Estimated by a model fitted to DFT

LaAlO₃(110) [Pm3̄m] with an Ir₃Si(101) [I4/mcm] overlayer / ML-estimated r2SCAN+rVV10 (remark: this method failed a lab check: work of separation) / work of separation 1.56 J/m^2
Pb₂ZrTiO₆(110) [I4mm] [perovskite (100)] with a Cs₂O(101̄4) [R3̄m] overlayer / ML-estimated r2SCAN+rVV10 / work of separation 1.96 J/m^2
InGaO₃(0001) [P6₃/mmc] with a PtSn(101̄1) [P6₃/mmc] overlayer / ML-estimated r2SCAN+rVV10 (remark: this method failed a lab check: work of separation) / work of separation 1.2 J/m^2
YAg(100) [Pm3̄m] with a Mo₃Ge(100) [Pm3̄n] overlayer / ML-estimated r2SCAN+rVV10 / work of separation 3.45 J/m^2